According to ML-r²SCAN, BaSr2V2O8 in R-3m has an E_coh per atom of 6.0 eV/atom.

At the ML-r²SCAN level, Ca1 Mg2 O7 Ti2 in Imm2 shows an E_coh per atom of 6.1 eV/atom.

At the ML-r2SCAN+rVV10 level, Li4 Se4 Zr1 in I-42m shows an E_coh per atom of 4.0 eV/atom.

At the ML-r²SCAN level, SrPbCdO2Cl2 in Cm shows an E_coh per atom of 3.9 eV/atom.

According to ML-r2SCAN+rVV10, Ge1 Pb1 Pt3 Se11 Ta2 in P2/c has an E_coh per atom of 4.6 eV/atom.

At the ML-r²SCAN level, Mn1 Mo1 N2 in R-3m shows an E_coh per atom of 5.1 eV/atom.

At the ML-r²SCAN level, B10 Nd2 Ni1 in Pbam shows an E_coh per atom of 6.3 eV/atom.

At the ML-r²SCAN level, ordered Sr0.5Ca1.5Mn4ZnP12 in Cm shows an E_coh per atom of 3.7 eV/atom.

According to ML-r²SCAN, Bi2 Ge2 Zr5 in Cmce has an E_coh per atom of 5.2 eV/atom.

According to ML-r2SCAN+rVV10, Cr1 F1 N9 Na8 O5 in P1 has an E_coh per atom of 4.0 eV/atom.

According to ML-r²SCAN, Al7FeCoNi3Pd2 in R3m has an E_coh per atom of 4.6 eV/atom.

According to ML-r²SCAN, ordered Ba0.5Ca0.5ZnRu4 in P21/m has an E_coh per atom of 4.8 eV/atom.

At the ML-r²SCAN level, Ga2 N3 Y1 in Pnma shows an E_coh per atom of 4.9 eV/atom.

At the ML-r²SCAN level, Ge1 Mn1 Pt4 Rh2 in R3m shows an E_coh per atom of 5.4 eV/atom.

At the ML-r²SCAN level, As3 Cd1 Nd1 S4 Se1 in Pna21 shows an E_coh per atom of 3.6 eV/atom.

At the ML-r2SCAN+rVV10 level, H10 Mn3 N10 S1 in P-1 shows an E_coh per atom of 3.8 eV/atom.

At the ML-r²SCAN level, Ga14 Sc1 Ta1 in P4/mmm shows an E_coh per atom of 3.3 eV/atom.

According to ML-r2SCAN+rVV10, Cd3 O1 Pt1 in Pm-3m has an E_coh per atom of 3.1 eV/atom.

According to ML-r²SCAN, Al2 Hf8 N4 Sb1 in Pmm2 has an E_coh per atom of 6.5 eV/atom.

At the ML-r²SCAN level, Hf1 Mg2 Sb1 in R3m shows an E_coh per atom of 3.3 eV/atom.

According to ML-r²SCAN, Al1 Ni1 Ti1 in Pmmn has an E_coh per atom of 4.8 eV/atom.

At the ML-r²SCAN level, IrPdAl in Pmmn shows an E_coh per atom of 5.6 eV/atom.

According to ML-r²SCAN, MgSO4 in F-43m has an E_coh per atom of 4.7 eV/atom.

According to ML-r²SCAN, Bi2 Ge1 Sc12 Si1 Te5 in P4/nmm has an E_coh per atom of 4.5 eV/atom.

At the ML-r²SCAN level, ZnTe2 in Pa-3 shows an E_coh per atom of 2.3 eV/atom.

At the ML-r2SCAN+rVV10 level, As4 In2 Sn3 in R3m shows an E_coh per atom of 3.2 eV/atom.

At the ML-r²SCAN level, Co3 In1 N3 in Pmn21 shows an E_coh per atom of 4.3 eV/atom.

According to ML-r²SCAN, Tm3Ti3Ga2N8 in Pmmm has an E_coh per atom of 6.0 eV/atom.

At the ML-r²SCAN level, Ge2 Hf1 in P-62m shows an E_coh per atom of 5.1 eV/atom.

According to ML-r²SCAN, Bi3 Pd3 Y1 in C2/m has an E_coh per atom of 3.8 eV/atom.

At the ML-r²SCAN level, Fe4 Ir4 Mn1 Si4 Ti3 in Fm-3m shows an E_coh per atom of 5.9 eV/atom.

At the ML-r²SCAN level, Bi1 Br6 Sc1 in P-6 shows an E_coh per atom of 3.1 eV/atom.